Surrogate-model predictions

{"formula": "CuAu-I ordered InGaAs2", "sg": "P-4m2", "case": "Ag on Ga's site next to N on As's site, an ordered alloy", "xc": "ML-estimated HSE06", "remark": "shallow levels aren't counted", "(-1/-2) level measured from the valence band maximum [eV]": 0.39}
{"formula": "HfO2", "sg": "Pca21", "case": "substitutional Zr on the Hf site and an extra K atom between lattice sites on neighbouring sites", "xc": "ML-HSE06", "remark": "shallow levels aren't counted", "0/-1 level relative to the VBM [eV]": 5.74}
{"formula": "quartz-type GeO2", "case": "Zr on Ge's site next to interstitial Cl", "xc": "ML-estimated HSE06", "remark": "shallow levels aren't counted", "thermodynamic +1/0 level above the valence band [eV]": 3.33}
{"formula": "rutile SnO2", "sg": "P42/mnm", "case": "N at an O site beside N at an O site", "xc": "ML-HSE06", "remark": "shallow levels aren't counted", "transition level above valence band (0/-1) [eV]": 2.6}
{"formula": "4H-SiC", "case": "nearest-neighbour configuration of a single Ge atom replacing Si and S at a site normally held by Si", "xc": "ML-HSE06", "remark": "shallow levels aren't counted", "+1/0 level relative to the VBM [eV]": 2.33}
{"formula": "α-quartz SiO2", "case": "complex of one C atom in an interstitial position and the C_i defect at nearest-neighbour separation", "xc": "surrogate HSE06", "remark": "shallow levels aren't counted", "0/-1 charge-state transition energy above the VBM [eV]": 5.76}
{"formula": "diamond cubic Si", "sg": "Fd-3m", "case": "nearest-neighbor pair of an O_i interstitial and Cl on the Si site", "xc": "ML-estimated HSE06", "remark": "shallow levels aren't counted", "ε(+3/+2) above the valence band maximum [eV]": 0.17}
{"formula": "bromellite (BeO)", "case": "first-neighbour pair formed by H at an interstitial site and one Cu atom in place of a host Be atom", "xc": "surrogate HSE06", "remark": "shallow levels aren't counted", "0/-2 level, VBM-referenced [eV]": 6.37}
{"formula": "zinc-blende InP", "case": "1NN complex of one O atom in place of a host P atom with a single P vacancy", "xc": "surrogate HSE06", "remark": "shallow levels aren't counted", "+2/0 level, VBM-referenced [eV]": 0.74}
{"formula": "hexagonal La2O3", "case": "Na substituting for La beside Al on the La site", "xc": "estimated HSE06", "remark": "shallow levels aren't counted", "transition level above valence band (0/-2) [eV]": 1.28}
{"formula": "Hf0.5Zr0.5O2 in hafnia's polar orthorhombic form, with Hf and Zr in alternate (001) planes", "case": "Na on Zr's site next to W on Hf's site", "xc": "surrogate HSE06", "remark": "shallow levels aren't counted", "ε(-3/-4) − E_V [eV]": 5.16}
{"formula": "cubic BAs", "sg": "F-43m", "case": "Ca on B's site next to Mg on B's site", "xc": "ML-HSE06", "remark": "shallow levels aren't counted", "thermodynamic +1/0 level above the valence band [eV]": 0.11}
{"formula": "monoclinic ZrO2", "sg": "P21/c", "case": "V_O-V_O complex", "xc": "surrogate HSE06", "remark": "shallow levels aren't counted", "transition level for +3/+2 relative to the VBM [eV]": 3.49}
{"formula": "beta-Si3N4", "sg": "P63/m", "case": "As on Si's site next to Zn on Si's site", "xc": "ML-predicted HSE06", "remark": "shallow levels aren't counted", "ε(-1/-3) above the valence band maximum [eV]": 4.58}
{"formula": "Si2N2O", "sg": "Cmc21", "case": "B occupying one Si site as a nearest neighbour of substitutional S on the N site", "xc": "ML-predicted HSE06", "remark": "shallow levels aren't counted", "(+1/0) level measured from the valence band maximum [eV]": 0.22}
{"formula": "bixbyite In2O3", "case": "first-neighbour pair formed by substitutional La on the In site and a single Ca atom replacing In", "xc": "ML-estimated HSE06", "remark": "shallow levels aren't counted", "+1/0 level relative to the VBM [eV]": 0.5}
{"formula": "zinc-blende ZnSe", "sg": "F-43m", "case": "Lu_Zn substitution paired with a Cl interstitial", "xc": "ML-predicted HSE06", "remark": "shallow levels aren't counted", "transition level above valence band (+1/0) [eV]": 0.4}
{"formula": "β-Ga2O3", "sg": "C2/m", "case": "boron substituting for gallium next to an extra, interstitial nitrogen atom", "xc": "ML-HSE06", "remark": "shallow levels aren't counted", "transition level above valence band (0/-1) [eV]": 2.96}
{"formula": "wurtzite ZnO", "sg": "P63mc", "case": "Cl on O's site next to interstitial Co", "xc": "ML-predicted HSE06", "remark": "shallow levels aren't counted", "transition level for +3/+2 relative to the VBM [eV]": 0.7}
{"formula": "zinc-blende SiGe", "sg": "F-43m", "case": "B substituting for Si as a nearest neighbour of the O_Si substitutional defect, an ordered alloy", "xc": "ML-estimated HSE06", "remark": "shallow levels aren't counted", "E(0/-1) − E_VBM [eV]": 0.67}
{"formula": "wurtzite GaN", "sg": "P63mc", "case": "Te in place of one N atom beside Te in place of one N atom", "xc": "surrogate HSE06", "remark": "shallow levels aren't counted", "transition level above valence band (+4/+3) [eV]": 0.01}
{"formula": "bulk hexagonal BN", "case": "1NN complex of a single Ga atom replacing B with Re on the B sublattice", "xc": "ML-estimated HSE06", "remark": "shallow levels aren't counted", "location of ε(-1/-2) above the valence band edge [eV]": 5.14}
{"formula": "bulk 2H-MoS2", "case": "Se_S-Be_i pair", "xc": "surrogate HSE06", "remark": "shallow levels aren't counted", "transition level above valence band (+2/+1) [eV]": 0.88}
{"formula": "InGaZnO4", "sg": "P2/m", "case": "substitutional I on the O sublattice next to substitutional Si on the In sublattice, an ordered alloy", "xc": "surrogate HSE06", "remark": "shallow levels aren't counted", "+3/+2 thermodynamic level (from VBM) [eV]": 0.14}